Estimates, from a fitted model

compound | ML-estimated band gap [eV]
Ge0.92Sn0.08Te is 0.63
Sr2SnO3F2 is 4.29
Nb2 Ni1 S6 is 0.53
AlSb0.84As0.16 is 1.59
Sr0.3Mn0.7CN2 is 3.23
As1 Ge2 P1 Se3 Te2 is 1.05
RbIn0.05Au0.95I3 is 1.11
Cs1 Mg1 S3 Sb1 is 2.52
KNb0.99Ta0.01TeO6 is 3.29
Li4H19Cs19Hg7N4Se19 is 1.91
Ag1 O1 Se1 Y1 is 2.22
Cu1 O3 V1 is 0.91
ZnSe0.61S0.39 is 2.91
Ge1 Sb1 Sc3 Te5 is 0.41
S3 Y1 is 2.28
Fe0.2WPb1.8O5 is 2.67